These calculated values have been blurred a little, so none is exact

The Mg_Ga–N_O center in monoclinic gallia was studied in approximate HSE06, where its binding energy for Mg_Ga′ + N_O^{••••} ⇌ (Mg_Ga–N_O)^{•••} (positive = bound) equals 1.99 eV.
S on N's site next to Zr on Al's site in wurtzite AlN (space group P63mc) was studied in approximate HSE06, where its binding energy for S_N^{×} + Zr_Al′ ⇌ (S_N–Zr_Al)′ (positive = bound) equals 1.2 eV.